{"formula": "Ti₂InN (0001) on Sr₃As₄ (010)", "xc": "ML-r2SCAN+rVV10", "remark": "this method failed a lab check", "work of separation [J m-2]": 2.55}
{"formula": "P42/mnm RuO2(100) on Pnma SrZnGe(100)", "xc": "ML-r2SCAN+rVV10", "remark": "this method failed a lab check", "work of separation [J m-2]": 2.32}
{"formula": "aluminum phosphide (111)B on tungsten diselenide (0001), fit 2", "xc": "ML-r2SCAN+rVV10", "remark": "this method failed a lab check", "work of separation [J m-2]": 0.42}
{"formula": "BaMg₂Sb₂ (0001) on ferroelectric orthorhombic hafnium oxide (100)", "xc": "ML-r2SCAN+rVV10", "remark": "this method failed a lab check", "work of separation [J m-2]": 0.99}
{"formula": "Fm-3m Mg2Si(111) on Pnnm In4Te3(010)", "xc": "ML-r2SCAN+rVV10", "remark": "this method failed a lab check", "work of separation [J m-2]": 0.44}
{"formula": "Fm-3m NaF(100) on I41/a CaMoO4(001), fit 3", "xc": "ML-r2SCAN+rVV10", "remark": "this method failed a lab check", "work of separation [J m-2]": 0.49}
{"formula": "Cu₂HgSiTe₄ (001) on calcium orthostannate (111)", "xc": "ML-r2SCAN+rVV10", "remark": "this method failed a lab check", "work of separation [J m-2]": 0.72}
{"formula": "LaMg₃ (111) on indium germanate (110)", "xc": "ML-r2SCAN+rVV10", "remark": "this method failed a lab check", "work of separation [J m-2]": 2.87}
{"formula": "silver thiophosphate (100) on zinc telluride (110)", "xc": "ML-r2SCAN+rVV10", "remark": "this method failed a lab check", "work of separation [J m-2]": 0.38}
{"formula": "tetragonal molybdenum dioxide (100) on barium hexafluorostannate (11-20), fit 3", "xc": "ML-r2SCAN+rVV10", "remark": "this method failed a lab check", "work of separation [J m-2]": 0.66}
{"formula": "LiAlSi (110) on thorium dioxide (111)", "xc": "ML-r2SCAN+rVV10", "remark": "this method failed a lab check", "work of separation [J m-2]": 1.04}
{"formula": "indium arsenide (110) on cubic germanium telluride (100)", "xc": "ML-r2SCAN+rVV10", "remark": "this method failed a lab check", "work of separation [J m-2]": 0.57}
{"formula": "silicon ditelluride (01-11) on copper antimony disulfide (001)", "xc": "ML-r2SCAN+rVV10", "remark": "this method failed a lab check", "work of separation [J m-2]": 0.35}
{"formula": "Fm-3m LaH2(110) on F-43m AlAs(110)", "xc": "ML-r2SCAN+rVV10", "remark": "this method failed a lab check", "work of separation [J m-2]": 1.57}
{"formula": "Fdd2 Y3Ge5(010) on P63/mmc RhTe(10-11), fit 4", "xc": "ML-r2SCAN+rVV10", "remark": "this method failed a lab check", "work of separation [J m-2]": 1.91}
{"formula": "FeAl₃Si₂ (001) on barium hydride iodide (001)", "xc": "ML-r2SCAN+rVV10", "remark": "this method failed a lab check", "work of separation [J m-2]": 0.39}
{"formula": "AlO₂H (100) on lanthanum yttrium oxide (110)", "xc": "ML-r2SCAN+rVV10", "remark": "this method failed a lab check", "work of separation [J m-2]": 1.19}
{"formula": "BaAg₅ (10-10) on RbSmSe₂ (10-14)", "xc": "ML-r2SCAN+rVV10", "remark": "this method failed a lab check", "work of separation [J m-2]": 0.72}
{"formula": "bismuth ferrite (11-20) on platinum digermanide (101)", "xc": "ML-r2SCAN+rVV10", "remark": "this method failed a lab check", "work of separation [J m-2]": 1.50}
{"formula": "hexagonal cadmium selenide (10-10) on SrSi₆N₈ (010)", "xc": "ML-r2SCAN+rVV10", "remark": "this method failed a lab check", "work of separation [J m-2]": 0.92}
{"formula": "bismuth (0001) on lutetium orthovanadate (100)", "xc": "ML-r2SCAN+rVV10", "remark": "this method failed a lab check", "work of separation [J m-2]": 0.35}
{"formula": "magnesium ditelluride (100) on lutetium tantalate (11-1)", "xc": "ML-r2SCAN+rVV10", "remark": "this method failed a lab check", "work of separation [J m-2]": 0.64}
{"formula": "titanium aluminide (110) on barium antimonate (10-11)", "xc": "ML-r2SCAN+rVV10", "remark": "this method failed a lab check", "work of separation [J m-2]": 3.06}
{"formula": "Pnma Ni2Ge(101) on R3m In3NbO7(11-20)", "xc": "ML-r2SCAN+rVV10", "remark": "this method failed a lab check", "work of separation [J m-2]": 1.65}
{"formula": "rubidium selenide (111) on lanthanum indate (110)", "xc": "ML-r2SCAN+rVV10", "remark": "this method failed a lab check", "work of separation [J m-2]": 0.65}
{"formula": "calcium chloride (010) on tin dioxide (100), fit 2", "xc": "ML-r2SCAN+rVV10", "remark": "this method failed a lab check", "work of separation [J m-2]": 0.86}
{"formula": "lead iodide (0001) [4H polytype] on Cu₂HgSiS₄ (010)", "xc": "ML-r2SCAN+rVV10", "remark": "this method failed a lab check", "work of separation [J m-2]": 0.22}
{"formula": "gallium (001) on lead telluride (100)", "xc": "ML-r2SCAN+rVV10", "remark": "this method failed a lab check", "work of separation [J m-2]": 0.65}
{"formula": "lithium (110) on Pd₄Se (001)", "xc": "ML-r2SCAN+rVV10", "remark": "this method failed a lab check", "work of separation [J m-2]": 2.98}
{"formula": "Mo₃B₂ (100) on aluminum antimonide (100)", "xc": "ML-r2SCAN+rVV10", "remark": "this method failed a lab check", "work of separation [J m-2]": 3.16}
{"formula": "indium disilicate (010) on CaO₂H₂ (0001)", "xc": "ML-r2SCAN+rVV10", "remark": "this method failed a lab check", "work of separation [J m-2]": 1.20}
{"formula": "indium (101) on CaIn₂P₂ (0001)", "xc": "ML-r2SCAN+rVV10", "remark": "this method failed a lab check", "work of separation [J m-2]": 1.50}